Compound & Space group & System & Method & Remark & Result \\
\hline
tetragonal Sc$_{2}$MgIr$_{5}$B$_{2}$ & P4/mbm, tetragonal & - & ML-r²SCAN & - & formation energy per atom -0.87 eV per atom \\
rhombohedral Cd$_{5}$TeS$_{4}$ & R3m, rhombohedral & vacancy on the S sublattice, in the growth that favours it most & ML-r2SCAN+rVV10 with HSE06 band edges & further charges may be stable & formation energy (E$_{F}$ = E$_{g}$/2) 1.42 eV \\
LiBa2ReN4 & P21/m & Gd on N's site & ML-HSE06 & further charges may be stable; 4f levels left out & (-1/0) charge transition level above the VBM 2.60 eV \\
ML SnS contacted by TaN(110) & - & - & ML-r2SCAN+rVV10 & - & unrelaxed work of separation W$_{sep}$ 3.93 J/m² \\
Ba2Be2GaGe & P63mc & (10-14) surface & ML-r²SCAN & - & surface energy 0.61 J/m² \\
CsPb(HF2)3 & R-3 & (11-23) surface & ML-r²SCAN & - & surface energy 0.15 J/m² \\
orthorhombic AmMgH$_{4}$ & Cmc2$_{1}$, orthorhombic & - & ML-PBEsol & - & room-temperature resistivity 63 μΩ cm \\
monoclinic OsSn$_{2}$(40-3) & C2/m, monoclinic & - & ML-r²SCAN & - & workfunction 4.45 eV \\
tetragonal BiNiO$_{2}$F & P4mm, tetragonal & - & ML-HSE06 with spin-orbit coupling where it matters & - & CBM effective mass 0.39 m_e \\
trigonal BaBiTaO$_{6}$(10-10) & P-31c, trigonal & - & ML-r²SCAN & - & surface energy 0.76 J/m² \\
cubic MgZn$_{3}$S$_{4}$ & P-43m, cubic & Li dopant on a Zn site, in the growth that favours it most & ML-r2SCAN with HSE06 band edges & further charges may be stable & formation energy (E$_{F}$ = E$_{g}$/2) -0.03 eV \\
fluorite CaF$_{2}$(110)/hexagonal Re(10-10) stack & - & - & ML-r2SCAN+rVV10 & this method failed a lab check & ideal work of separation 1.05 J/m² \\
PuNiO3 & Pm-3m & - & ML-r2SCAN+U & without LO-TO splitting & top zone-centre optical mode 558 cm^-1 \\
orthorhombic BaCaSnGeTe$_{5}$ & Cmc2$_{1}$, orthorhombic & - & ML-r2SCAN+rVV10 & - & predicted bandgap 0.44 eV \\
melt-quenched amorphous S-As-Sb (28 at.% As and 19 at.% Sb, balance S) & - & - & ML-r2SCAN+D3 & a learned potential made the glass & ΔE$_{form}$ -0.10 eV per atom \\
melt-quenched amorphous Ta-Hf-Zn-O (cation ratio Ta:Hf:Zn = 90:8:2) & - & - & ML-r²SCAN & a learned potential made the glass & low-frequency dielectric constant 19.0 \\
fcc elemental tin & - & dilute As solute & ML-r²SCAN & - & E$_{sol}$ relative to the pure solute element 0.29 eV \\
trigonal Zr$_{3}$TiSi$_{2}$Sn$_{2}$ & P-3m1, trigonal & - & ML-r²SCAN & - & modulus of elasticity in shear 57 GPa \\
hexagonal barium aluminum borate difluoride (BaAl(BO$_{3}$)F$_{2}$) & P-62c, hexagonal & La dopant on a Ba site & ML-r2SCAN with HSE06 band edges & further charges may be stable & (0/+1) charge transition level above the VBM 7.28 eV \\
AcO_x-inserted amorphous SiO$_{2}$/HfO$_{2}$ at a cation dose of 3.6×10¹⁴ cm⁻² & - & - & ML-r²SCAN & a learned potential made the glass; this method failed a lab check; the HfO2 is largely crystalline & threshold voltage shift -0.599 V \\
melt-quenched amorphous Si$_{31.1}$Ti$_{2.1}$Al$_{1.7}$O$_{57.3}$N$_{7.8}$ & - & - & ML-r²SCAN & a learned potential made the glass & ΔE$_{form}$ -2.66 eV per atom \\
hexagonal NiB$_{2}$ & P6/mmm, hexagonal & - & ML-r²SCAN & - & room-temperature resistivity 11.3 μΩ cm \\
Mg8Cd4Hg8S15O5 & I-4m2 & - & ML-r2SCAN+rVV10 & - & mean κ$_{lat}$ at 300 K with no phonon–isotope scattering (r2SCAN phonon BTE) 1.04 W/m-K \\
ML ZrS$_{2}$ contacted by WSi$_{2}$(110) & - & - & ML-r2SCAN+rVV10 with HSE06 band edges & this method failed a lab check & n-SBH 0.38 eV \\
trigonal Al$_{2}$PdB$_{3}$C$_{3}$Bi(0001) & P3, trigonal & - & ML-r²SCAN & - & surface energy 0.47 J/m² \\
PbCd2I6 & R-3 & (01-12) surface & ML-r2SCAN+rVV10 & - & surface energy 0.22 J/m² \\
monoclinic La$_{4}$Al$_{9}$Bi$_{3}$O$_{24}$ & C2/c, monoclinic & - & ML-r2SCAN+rVV10 & - & predicted bandgap 3.85 eV \\
CdSe & F-43m & interstitial Li & ML-r2SCAN+rVV10 with HSE06 band edges & further charges may be stable & (0/+1) charge transition level above the VBM 1.52 eV \\
melt-quenched amorphous Se-P-Si-Sn (21 at.% P, 9 at.% Si and 6 at.% Sn, balance Se) & - & - & ML-r²SCAN & a learned potential made the glass & low-frequency dielectric constant 10.6 \\
orthorhombic CaMnO$_{3}$(010) covered by bcc V(110) & - & - & ML-r2SCAN+rVV10 with HSE06 band edges & this method failed a lab check & n-SBH -0.21 eV \\
orthorhombic Cs$_{3}$TaTe$_{2}$S$_{2}$ & Cmm2, orthorhombic & - & ML-r2SCAN+rVV10 & - & CBM effective mass 1.28 m_e \\
monoclinic Ag$_{2}$BrF·H$_{2}$O & P2$_{1}$, monoclinic & - & ML-r2SCAN+rVV10 & - & CBM effective mass 0.38 m_e \\